Machine-learned estimates follow: all values approximate what the named method would give, and none is a calculation or measurement. Some random noise has been added.

For the segregation energy (minimum dopant energy over interface sites minus its energy within the semiconductor) of the W interstitial in the interfacial region of amorphous AlLaO₃/Ge(001) (remark: an idealized interface; a learned potential made the glass), ML-predicted r²SCAN yields -1.57 eV.
[ML-predicted r²SCAN] The segregation energy (energy change on moving the dopant from inside the semiconductor to its most stable interface site) for a single Se atom replacing Si at the boundary between Si(001) and a film of Y₂In (relaxed from COD 1539401) (remark: an idealized interface) is -2.7 eV.
Modelling the ZrGe₂ (C49)/Ge(110) interface with the P-on-Ge substitution (remark: an idealized interface) with ML-predicted r²SCAN, one finds that the interfacial segregation energy (energy at the preferred interface site, taking the semiconductor interior as zero) is -2.0 eV.
In the case of Ga occupying one Ge site located at the Ge(110)/VGe₂ boundary (remark: an idealized interface), the segregation energy (dopant energy at the best interface site minus that inside the semiconductor) from ML-predicted r²SCAN is -0.7 eV.
For the Mg_Si substitutional defect at the plane of contact between Sn and Si(110) (remark: an idealized interface), the ML-predicted r²SCAN segregation energy (best interface site versus semiconductor bulk, negative values favour pile-up) is -1.4 eV.
The ML-predicted r²SCAN prediction for the interfacial segregation energy of a single Te atom replacing Ge located at the Ge(001)/ScAs boundary (remark: an idealized interface) is -2.4 eV.
Going by ML-predicted r²SCAN, the segregation energy per dopant atom for WGe₂ (MoSi2 type) on Si(111) with one Na atom in an interstitial position at the interface (remark: an idealized interface) should be about -0.63 eV.
The segregation energy (final minus initial energy as the dopant leaves the semiconductor interior for the best interface site) for the Ga_Si substitutional defect at the interface of Si(111) with an overlayer of In (remark: an idealized interface), according to ML-predicted r²SCAN, is -0.5 eV.
Note that the ML-predicted r²SCAN interface segregation energy for the Be_Si substitutional defect at the interface that SiGe₃(001) forms with amorphous Y₀.₉Hf₀.₁O₁.₅₅ (remark: an idealized interface; a learned potential made the glass) is about -0.7 eV.
Within the ML-predicted r²SCAN approximation, the segregation energy per atom (most stable interface position minus a position inside the semiconductor) for the Bi-on-Ge substitution placed at the Ca₅Si₃ (relaxed from COD 1525743)-on-Ge(111) interface (remark: an idealized interface) takes the value -0.9 eV.
For reference, the ML-predicted r²SCAN segregation energy (negative when the best interface site is more stable than a site inside the semiconductor) for a single Cu interstitial at the Si(001) face beneath a layer of amorphous Si₀.₇Ge₀.₃O₂ (remark: an idealized interface; a learned potential made the glass) is about -0.8 eV.
